# Predictions of a model fitted to DFT for known or invented materials

ML-r2SCAN+rVV10 run on KNdTi2O6 (Fm-3m, No. 225) finished: hole effective mass = 1.86 m₀
ML-r2SCAN+rVV10 run on Ta-terminated TaB2(0001) (aluminium diboride structure)–TiAl(101) interface (remark: this method failed a lab check) finished: W_sep = 4.64 J/m²
ML-DFT (r2SCAN) run on SrEr2Te2S2 (P21/m, No. 11), temperature: 300 finished: isotropic average of the lattice thermal conductivity tensor at 300 K without isotopic disorder (phonon Boltzmann equation, r2SCAN meta-GGA) = 2.35 W m⁻¹ K⁻¹
ML-DFT (r2SCAN) run on LiHoCdP2 (P3m1, No. 156) finished: high-frequency relative permittivity = 10.6
ML-r2SCAN with HSE06 band edges run on TiRu/Ge(111) interface (remark: this method failed a lab check) finished: Φ_Bn = 0.50 eV
ML-hybrid DFT (HSE06) run on Li2CuF4 (P4122), (110) surface, from the bulk band edges finished: ionization potential (IP) = 8.17 eV
ML-DFT (r2SCAN) run on SrGaN (P63/mmc), (10-14) surface finished: electron work function = 2.73 eV
ML-DFT (r2SCAN) run on ScW (151) (Cmcm, No. 63) finished: electron work function = 3.26 eV
ML-r2SCAN+rVV10 run on Fm-3m Rh2P(110) on Ia-3 AgSbF6(110) (remark: this method failed a lab check) finished: W_sep = 0.97 J/m²
ML-DFT (r2SCAN) run on AgRu in contact with a-HfO2 (remark: a learned potential made the glass) finished: unrelaxed W_ad = 0.61 J/m²
ML-r2SCAN+rVV10 run on a-Hf0.73W0.27O2.27 (remark: a learned potential made the glass) finished: material density = 8.09 g/cm³
an ML model of a learned potential run on amorphous Ge37Si7S40Se16 finished: mass density ρ_m = 3.44 g/cm³